Machine-learning estimates, not calculations

formula & theory & ideal work of separation [J m⁻²] \\
\hline
tetragonal molybdenum disilicide (001) on top of cubic zirconium dodecaboride (100) & ML-r2SCAN+rVV10 & 3.24 \\
cubic lithium telluride (110) on top of orthorhombic lanthanum gallate (001) & ML-r2SCAN+rVV10 & 0.99 \\